Estimates, from a fitted model

For each compound: ML-estimated bulk modulus K [GPa]; ML-estimated volume per atom [Å³]; ML-estimated thermal conductivity [W m⁻¹ K⁻¹]; ML-estimated CTE [10⁻⁶/K]; ML-estimated formation enthalpy [eV/atom]
Cs6Ge5I18Br4 11, 42, 0.306, 36.2, -0.98
NiGe3 110, 16.1, 28.7, 14.5, -0.15
Co2B3 270, 7.6, 33.8, 9.3, -0.25
CaTe0.05S0.95 62, 23, 9.4, 13.8, -2.45
Li0.1Ag0.9BTm4O8 140, 12.6, 1.59, 8.6, -3.35
YAgO2 (#12) 120, 16.3, 6.5, 4.8, -2.53
In4Bi2O9 120, 13.8, 2.92, 11.0, -1.66
F2 4.0, 15.2, 2.33, 44.1, -0.22